amorphous gallium titanium yttrium lanthanum oxynitride (Ga<sub>0.49</sub>Ti<sub>0.36</sub>Y<sub>0.1</sub>La<sub>0.05</sub>O<sub>1.533</sub>N<sub>0.098</sub>) by ML-r2SCAN (remark: a learned potential made the glass) -> formation energy E<sub>f</sub> -2.67 eV per atom